non-crystalline P0.61Zr0.39Ox by ML-r²SCAN+rVV10 (remark: a learned potential made the glass) -> Young's modulus E 68 GPa